ML-r2SCAN+U gives a neutral Co vacancy in Ba2CoWO6 (R-3m) (Co-rich) a defect formation enthalpy ΔHf of 3.38 eV.
ML-r2SCAN+rVV10 gives a neutral Se vacancy in Th8Sc3IrSe4 (R-3m) (Se-rich) a defect formation enthalpy ΔHf of 4.61 eV.
ML-DFT-r2SCAN gives neutral Va_Cu in SrIrCuZn (R3m, rhombohedral) (Cu-rich growth conditions) a defect formation enthalpy ΔHf of 0.79 eV.
ML-DFT-r2SCAN predicts that neutral Va_C in NbCrGeC (P-3m1, trigonal) (C-rich growth conditions) has a defect formation enthalpy ΔHf of 1.39 eV.